Estimated by a model fitted to DFT

hexagonal zirconium diboride (11-20)/rutile ruthenium dioxide (101) junction by surrogate r2SCAN+rVV10 → ideal work of separation (W$_{sep}$) 3.9 J/m^2
P4/nmm CuMnAs(100) on P63/mmc Be(0001) by surrogate r2SCAN+rVV10 → ideal work of separation (W$_{sep}$) 2.3 J/m^2
tetragonal ditantalum boride (001)/cubic scandium fluoride (100) junction by surrogate r2SCAN+rVV10 (remark: this method failed a lab check: work of separation) → ideal work of separation (W$_{sep}$) 1 J/m^2
P42/mnm TiO2(110) on R-3m CuRhO2(10-14) by surrogate r2SCAN+rVV10 → ideal work of separation (W$_{sep}$) 2.6 J/m^2